Estimated by a model fitted to DFT

wurtzite aluminum nitride, complex of H at an interstitial site and In on the Al site; ML-HSE06; binding energy E$_b$ (energy released on pairing) for In$_{\mathrm{Al}}$[0] + H$_{\mathrm{i}}$[−] ⇌ (In$_{\mathrm{Al}}$–H$_{\mathrm{i}}$)[−]: 0.19 eV
baddeleyite (zirconia), complex of In on the Zr site and Ba on the Zr site; ML-predicted HSE06; binding energy E$_b$ (energy released on pairing) for Ba$_{\mathrm{Zr}}$[+] + In$_{\mathrm{Zr}}$[−] ⇌ (Ba$_{\mathrm{Zr}}$–In$_{\mathrm{Zr}}$)[0]: 0.96 eV
rutile tin dioxide (P4$_2$/mnm), complex of Nb on the Sn site and Na on the Sn site; ML-estimated HSE06; binding energy E$_b$ (energy released on pairing) for Na$_{\mathrm{Sn}}$[0] + Nb$_{\mathrm{Sn}}$[+] ⇌ (Na$_{\mathrm{Sn}}$–Nb$_{\mathrm{Sn}}$)[+]: 0.83 eV
alpha-Al2O3 (R-3c), Zn on Al's site next to interstitial Ni; ML-estimated HSE06; binding energy E$_b$ (energy released on pairing) for Zn$_{\mathrm{Al}}$[−] + Ni$_{\mathrm{i}}$[2+] ⇌ (Zn$_{\mathrm{Al}}$–Ni$_{\mathrm{i}}$)[+]: 1.28 eV
rutile titanium dioxide (P4$_2$/mnm), complex of Cu at an interstitial site and S on the O site; surrogate HSE06; binding energy E$_b$ (energy released on pairing) for S$_{\mathrm{O}}$[0] + Cu$_{\mathrm{i}}$[2+] ⇌ (S$_{\mathrm{O}}$–Cu$_{\mathrm{i}}$)[2+]: 0.31 eV
baddeleyite-type hafnium oxide, complex of W on the Hf site and W on the Hf site; ML-HSE06; binding energy E$_b$ (energy released on pairing) for W$_{\mathrm{Hf}}$[−] + W$_{\mathrm{Hf}}$[0] ⇌ (W$_{\mathrm{Hf}}$–W$_{\mathrm{Hf}}$)[−]: 0.29 eV
zinc blende gallium arsenide, complex of Ni on the Ga site and Mo on the Ga site; estimated HSE06; binding energy E$_b$ (energy released on pairing) for Mo$_{\mathrm{Ga}}$[0] + Ni$_{\mathrm{Ga}}$[−] ⇌ (Mo$_{\mathrm{Ga}}$–Ni$_{\mathrm{Ga}}$)[−]: 0.07 eV
4H-silicon carbide (P6$_3$mc), complex of Be at an interstitial site and Ru on the C site; surrogate HSE06; binding energy E$_b$ (energy released on pairing) for neutral pair from neutral constituents: 1.36 eV
hexagonal lanthanum oxide (P$\bar{3}$m1), complex of Na at an interstitial site and Zn on the La site; ML-estimated HSE06; binding energy E$_b$ (energy released on pairing) for Zn$_{\mathrm{La}}$[+] + Na$_{\mathrm{i}}$[+] ⇌ (Zn$_{\mathrm{La}}$–Na$_{\mathrm{i}}$)[2+]: 0.54 eV
c-indium oxide, complex of N on the O site and I on the O site; surrogate HSE06; binding energy E$_b$ (energy released on pairing) for I$_{\mathrm{O}}$[+] + N$_{\mathrm{O}}$[−] ⇌ (I$_{\mathrm{O}}$–N$_{\mathrm{O}}$)[0]: 0.69 eV
β-gallium oxide, complex of Cr at an interstitial site and N on the O site; ML-HSE06; binding energy E$_b$ (energy released on pairing) for N$_{\mathrm{O}}$[0] + Cr$_{\mathrm{i}}$[2+] ⇌ (N$_{\mathrm{O}}$–Cr$_{\mathrm{i}}$)[2+]: 0.98 eV
β-silicon nitride (P6$_3$/m), complex of Se on the N site and Ga on the Si site; estimated HSE06; binding energy E$_b$ (energy released on pairing) for Ga$_{\mathrm{Si}}$[−] + Se$_{\mathrm{N}}$[−] ⇌ (Ga$_{\mathrm{Si}}$–Se$_{\mathrm{N}}$)[2−]: -0.3 eV
alpha-quartz SiO2 (P3221), P on Si's site next to interstitial K; surrogate HSE06; binding energy E$_b$ (energy released on pairing) for neutral pair from neutral constituents: 3.98 eV
C-type yttrium oxide, complex of vanadium at an interstitial site and La on the Y site; ML-HSE06; binding energy E$_b$ (energy released on pairing) for neutral pair from neutral constituents: 0.2 eV
cubic diamond (carbon), complex of Li at an interstitial site and a substitutional S impurity; estimated HSE06; binding energy E$_b$ (energy released on pairing) for S$_{\mathrm{C}}$[+] + Li$_{\mathrm{i}}$[+] ⇌ (S$_{\mathrm{C}}$–Li$_{\mathrm{i}}$)[2+]: -0.36 eV
hafnon (hafnium silicate), complex of Nb on the Si site and Mo on the Si site; ML-HSE06; binding energy E$_b$ (energy released on pairing) for neutral pair from neutral constituents: 0.54 eV
silicon-I, complex of N at an interstitial site and a substitutional Au impurity; ML-HSE06; binding energy E$_b$ (energy released on pairing) for Au$_{\mathrm{Si}}$[0] + N$_{\mathrm{i}}$[+] ⇌ (Au$_{\mathrm{Si}}$–N$_{\mathrm{i}}$)[+]: 1.1 eV
wurtzite zinc oxide (P6$_3$mc), complex of Mn at an interstitial site and C at an interstitial site; ML-HSE06; binding energy E$_b$ (energy released on pairing) for neutral pair from neutral constituents: 0.93 eV
sinoite (disilicon dinitride oxide), complex of Na on the Si site and Cd on the Si site; surrogate HSE06; binding energy E$_b$ (energy released on pairing) for neutral pair from neutral constituents: 1.67 eV
hexagonal boron nitride, complex of N on the B site and F on the N site; surrogate HSE06; binding energy E$_b$ (energy released on pairing) for neutral pair from neutral constituents: 3.41 eV
diamond-cubic germanium, complex of a substitutional Pt impurity and a substitutional O impurity; ML-predicted HSE06; binding energy E$_b$ (energy released on pairing) for O$_{\mathrm{Ge}}$[2+] + Pt$_{\mathrm{Ge}}$[0] ⇌ (O$_{\mathrm{Ge}}$–Pt$_{\mathrm{Ge}}$)[2+]: 1.27 eV
HfZrO4 (Pc), Cd on Hf's site next to S on O's site, an ordered alloy; ML-predicted HSE06; binding energy E$_b$ (energy released on pairing) for neutral pair from neutral constituents: 3.75 eV
gallium antimonide-I, complex of Si on the Sb site and Re on the Ga site; ML-predicted HSE06; binding energy E$_b$ (energy released on pairing) for Re$_{\mathrm{Ga}}$[2+] + Si$_{\mathrm{Sb}}$[−] ⇌ (Re$_{\mathrm{Ga}}$–Si$_{\mathrm{Sb}}$)[+]: 0.51 eV
hexagonal gallium nitride, complex of O at an interstitial site and Na on the Ga site; ML-estimated HSE06; binding energy E$_b$ (energy released on pairing) for neutral pair from neutral constituents: 1.64 eV